Machine-learning estimates, not calculations

monoclinic zirconia, Te_O–Sr_Zr center; ML-estimated HSE06; E_bind for neutral defects (positive if bound) 2.92 eV
hafnium oxide (Pca21), Si_Hf–Br_O center; estimated HSE06; E_bind for (Br_O–Si_Hf)^+1 from Br_O^+1 + Si_Hf^0 (positive if bound) 1.44 eV
gallium nitride, Be_Ga–Ba_Ga center; surrogate HSE06; E_bind for neutral defects (positive if bound) 1.7 eV
gallium arsenide, Zn_Ga–Ni_Ga center; estimated HSE06; E_bind for (Ni_Ga–Zn_Ga)^0 from Ni_Ga^0 + Zn_Ga^-1 + h⁺ (positive if bound) 0.14 eV